Estimates, from a fitted model

For each compound: ML-estimated Debye temperature [K]; ML-estimated thermal conductivity λ [W/(m K)]
La6Ni7Sn4 214 8.3
Cd2FeOsO6 406 3.61
Cd(FeS)6 288 2.66
DyYbCu4 221 35.9
KCoF4 340 2.72
Li(CrSe)2 240 3.87
SiS3 237 4.04
BaNi2Bi2 160 9.7
GeSb 218 17.5
tetragonal ZrP0.14As1.26Se0.5 (#129) 352 3.43
Mo0.93P0.07 403 25.8
ScSiBi 282 15.9
Ca0.34La0.66Pd3P 241 10.3
B3Rh4 429 16.6
VBCo2 540 13.1
In0.78Fe0.22Sb 192 7.6